Rough figures, taken from calculations and perturbed at random

At the approximate HSE06 level, B at a site normally held by N paired with a single O atom replacing N at nearest-neighbour distance in bulk hexagonal BN shows a ε(+1/0) measured down from the conduction band edge of 3.5 eV.
According to approximate r2SCAN, Hf in interstitial configuration in charge state +2 in Ge (diamond-cubic, unpaired electrons: 2) has a migration energy (in all three dimensions) of 1.51 eV.
At the approximate HSE06 level, the Ga_As-Mg_Ga complex in zinc-blende GaAs (F-43m) shows a binding energy (positive if they attract) (between neutral defects) of 0.66 eV.
At the approximate HSE06 level, interstitial O next to interstitial O in polar orthorhombic HfO2 (remark: O_i–O_i(-4) may not be converged) shows an energy gain upon O_i(-2) + O_i(-2) → O_i–O_i(-4) of 0.14 eV.
According to approximate HSE06, Cu migration by the vacancy mechanism in ZnSe (F-43m) (zinc-blende, on Zn's site, paired with a vacancy of Zn, charge -3) (remark: The guest and the vacancy have formal charges of one sign, so they may repel, and be kept together only by the definition) has a migration barrier (in all three dimensions) of 1.17 eV.
According to approximate HSE06, a H atom at an interstitial site beside an extra, interstitial C atom in 4H-SiC has a transition level above valence band (+1/0) of 1.53 eV.
At the approximate HSE06 level, Si occupying one Hf site in the first coordination shell of a single Zr vacancy in HfZrO4 (Pc) (an ordered alloy) (remark: Si_Hf–v_Zr(0) can rearrange into a lower defect; the host may rearrange around Si_Hf–v_Zr(0); the host may rearrange around Si_Hf–v_Zr(-1); Si_Hf–v_Zr can rearrange into a lower defect) shows a ε(0/-1) above the valence band maximum of 1.09 eV.
At the approximate HSE06 level, Zn on the Ga sublattice adjacent to a single Li atom replacing Ga in monoclinic Ga2O3 (remark: the host may rearrange around Li_Ga–Zn_Ga(+1)) shows a thermodynamic +1/0 level above the valence band of 0.87 eV.
At the approximate r2SCAN level, the interstitial Pd atom with charge +2 in rutile GeO2 shows a migration enthalpy (along [0 0 1]) of 1.37 eV.
At the approximate HSE06 level, the nearest-neighbour configuration of Ga on the Zr sublattice and Mg on the Zr sublattice in monoclinic ZrO2 shows a fixed-charge binding energy (q = -3) of -0.43 eV.
According to approximate r2SCAN, interstitial Be diffusion in Sc2O3 (Ia-3) (bixbyite, charge +2) has a hopping barrier for long-range diffusion (in all three dimensions) of 1.85 eV.
According to approximate HSE06, O substituting for F paired with Y substituting for Ca in CaF2 (Fm-3m) (remark: the host may rearrange around O_F–Y_Ca(-2); the host may rearrange around Y_Ca(-1)) has a binding energy (positive if they attract) (O_F(-1) + Y_Ca(-1) → O_F–Y_Ca(-2)) of 0.1 eV.
At the approximate HSE06 level, Ti on the Al sublattice in the first coordination shell of the H interstitial in alpha-Al2O3 (R-3c) shows a binding energy (positive if they attract) (Ti_Al(+1) + H_i(+1) → Ti_Al–H_i(+2)) of -0.37 eV.
According to approximate HSE06, magnesium on the tin site in rutile SnO2 (remark: the host may rearrange around Mg_Sn(+1)) has a position of the +1/0 level above the VBM of 0.3 eV.
At the approximate HSE06 level, P on Si's site next to Ti on Si's site in beta-Si3N4 (P63/m) (remark: some electrons of P_Si–Ti_Si(-4) may be the host's own; P_Si–Ti_Si(-4) may not be converged; some electrons of P_Si(-3) may be the host's own) shows an energy lowering upon pairing, P_Si(-3) + Ti_Si(-1) → P_Si–Ti_Si(-4) of -0.77 eV.
According to approximate HSE06, the C_Si-Fe_i complex in diamond cubic Si has a binding energy (positive if they attract) (C_Si(0) + Fe_i(+1) → C_Si–Fe_i(+1)) of -0.05 eV.
According to approximate HSE06, C on N's site next to C on N's site in w-AlN has a ε(+2/0) − E_V of 1.6 eV.
At the approximate r2SCAN level, Ge interstitial in charge state +2 in bixbyite In2O3 shows a hopping barrier for long-range diffusion (in all three dimensions) of 0.88 eV.
According to approximate HSE06, the nearest-neighbour pair of Cu occupying one Zn site and the S_O substitutional defect in wurtzite ZnO (P63mc) (remark: Cu_Zn–S_O can rearrange into a lower defect) has a charge-conserving binding energy for Cu_Zn(0) + S_O(0) → Cu_Zn–S_O(0) of 0.66 eV.
At the approximate HSE06 level, Cd at a Ga site paired with Cd at a Ga site in wurtzite GaN shows a position of the -1/-2 level above the VBM of 1.18 eV.
According to approximate HSE06, Si substituting for Ga next to an extra F atom between lattice sites in crystalline InGaZnO4, with Ga and Zn ordered in rows (remark: Si_Ga–F_i(0) can rearrange into a lower defect; Si_Ga–F_i can rearrange into a lower defect; F_i can rearrange into a lower defect) has a binding energy associated with Si_Ga(+1) + F_i(-1) → Si_Ga–F_i(0) of 0.39 eV.
At the approximate HSE06 level, Y at a site normally held by Hf next to substitutional Al on the Si site in HfSiO4 (I41/amd) (remark: the host may rearrange around Al_Si–Y_Hf(+1)) shows a +1/-1 level, VBM-referenced of 0.27 eV.
According to approximate HSE06, one B atom in place of a host Mg atom immediately neighbouring a single H interstitial in rock-salt MgO has a stabilization energy of the pair in B_Mg(+1) + H_i(-1) → B_Mg–H_i(0) of 4.07 eV.
At the approximate r2SCAN level, Cu_Ta + V_Ta complex in WC-type TaN (remark: 2 of the search's elastic bands or relaxations gave no result, which could hide a lower path) shows an activation energy for migration (within the (0 0 1) plane) of 2.68 eV.
At the approximate HSE06 level, a V_O vacancy paired with the Y vacancy in cubic Y2O3 (Ia-3) shows a transition level above valence band (-1/-2) of 3.99 eV.
At the approximate HSE06 level, a complex of carbon on the oxygen site and a sodium interstitial in α-quartz SiO2 (remark: C_O–Na_i(+2) may not be converged; C_O–Na_i(+1) is lower with its parts further apart) shows a +2/+1 charge-state transition energy above the VBM of 1.73 eV.
At the approximate HSE06 level, the V_Sr-V_Sr complex in tetragonal SrTiO3 (remark: sensitive to the host's soft mode; the perfect host can distort, which the reference lacks; the host may rearrange around v_Sr–v_Sr(0); the host may rearrange around v_Sr(0)) shows a binding energy (positive if they attract) (Fermi level at the host's own trapped hole's level) of 0.38 eV.
At the approximate HSE06 level, the Na_Cd-H_i pair in zinc-blende CdTe shows a reaction energy gain for Na_Cd(-1) + H_i(+1) → Na_Cd–H_i(0) of 0.63 eV.
According to approximate HSE06, a vacancy on the O sublattice and one Si atom in place of a host Al atom on neighbouring sites in rhombohedral LaAlO3 has a binding energy, neutral complex from neutral partners of 0.6 eV.
At the approximate HSE06 level, C at a site normally held by N adjacent to N occupying one O site in orthorhombic Si2N2O shows a neutral binding energy of 0.69 eV.
At the approximate r2SCAN level, Li atom at an interstitial site [+1] in Y3Al5O12 (garnet) shows a migration barrier (in all three dimensions) of 0.41 eV.
According to approximate r2SCAN, interstitial O diffusion in SiGe (F-43m) (ordered zinc-blende, charge 0) (remark: The final single points moved r2SCAN's barrier by -0.16 eV, so it depends on the k-points, or on which electronic state a run finds) has a migration energy (in all three dimensions) of 2.3 eV.